Properties predicted by machine learning for materials that may not exist.

| Compound | Symmetry | System | Theory | Remark | Result |
|---|---|---|---|---|---|
| Mn₂SiGeTeF₂ | P-4m2, tetragonal | - | ML-r2SCAN meta-GGA | - | estimated band gap E_g 0.00 eV |
| PbAl₂Cl₈ | C2/c, monoclinic | (31-1) surface | ML-r2SCAN+rVV10 | - | surface energy 0.14 J m-2 |
| Na₃AlN₂ | P2₁/c, monoclinic | S(N) center | ML-r2SCAN with HSE06 band edges | further charges may be stable | donor level (+1/0) above E_v 2.48 eV |
| Cs₃LiSe₂ | R-3c, rhombohedral | - | ML-r2SCAN+rVV10 | - | bulk modulus B_0 15.1 GPa |
| Dy4Si3S12 | P21/c | - | ML-r2SCAN meta-GGA | without LO-TO splitting | maximum zone-center phonon frequency (no LO-TO splitting) 600 cm⁻¹ |
| Al0.5Ga0.5As0.3125P0.6875/Zn0.5625Cd0.25Mg0.1875Se on GaAs(001) | - | - | ML-HSE06 + SOC | this method failed a lab check | valence band discontinuity ΔE_v (positive if higher in the first layer) 0.54 eV |
| glassy SiO₂-La₂O₃-TiO₂ (19.8 mol% La₂O₃ and 18 mol% TiO₂, balance SiO₂) | - | - | ML-r2SCAN meta-GGA | a learned potential made the glass | total dielectric constant (electronic + ionic) 12.5 |
| ThNiAuGa₂ | P4/nmm, tetragonal | (112) surface | ML-RPBE | - | C adsorption energy (RPBE) 2.59 eV |
| Y₂Mn₁₂Fe₂Ag | P4₂/mnm, tetragonal | - | ML-r2SCAN meta-GGA | - | estimated band gap E_g 0.00 eV |
| ZnZrSe3 | P21/m | - | ML-r2SCAN+rVV10 | - | average electron effective mass 0.72 m0 |
| Mg₂V₂O₇ (magnesium pyrovanadate) | P2₁/c, monoclinic | C(O) center | ML-HSE06 hybrid DFT | further charges may be stable | acceptor level (0/-1) above E_v 3.51 eV |
| Ra(IO₃)₂·H₂O | P2₁/c, monoclinic | - | ML-r2SCAN0 | - | high-frequency dielectric constant ε_∞ 2.98 |